Li9Na6Sb5O20 (R3, No. 146), (2-1-13) facet
functional: ML-r2SCAN meta-GGA
ionisation energy: 4.99 eV

Mo3FeLiO8 (P6_3mc, No. 186), (11-20) facet
functional: ML-r2SCAN+U
ionisation energy: 5.56 eV

Pt4Zr3Sb4 (Pc, No. 7), (100) facet
functional: ML-r2SCAN meta-GGA
ionisation energy: 4.35 eV

AgInS2 (R3m), (11-23) surface
functional: ML-r2SCAN+rVV10
ionisation energy: 5.71 eV